Estimates, from a fitted model

Columns: ML-estimated Debye temperature [kelvin]; ML-estimated coefficient of thermal conductivity [W/(m K)]; ML-estimated energy of formation [eV per atom]; ML-estimated volume per atom [Å³]
Sc57Ni13 = 301, 2.45, -0.26, 21.4
BaS0.12Se0.88 = 209, 2.97, -2.3, 35.2
TlPt2Se3 = 153, 1.79, -0.39, 22.9
LaFe0.9Mg0.1AsO0.85 = 298, 3.12, -1.9, 18.19
Lu0.95Er0.05 = 182, 12.3, -0.12, 29.5
LiNiSn = 297, 36.9, -0.35, 15.73
CoPd2Te2 = 213, 13.2, -0.31, 18.32
Nd0.8Dy0.2Pt2 = 245, 9.4, -1.0, 18.95
Ba2CrRuO6 = 407, 2.55, -2.4, 13.17
O0.0216Rh1.0584Sb = 285, 13.0, -0.53, 18.08
V2LiC = 580, 34.0, -0.38, 11.50
AgZn2InS4 = 266, 2.19, -0.76, 21.9
Si2Pt2O = 292, 21.2, -1.0, 14.44
KFeP = 296, 6.8, -0.52, 21.9
Gd0.96Ho0.04Si = 337, 4.39, -0.9, 22.3
SrFeGe2 = 288, 2.22, -0.42, 20.5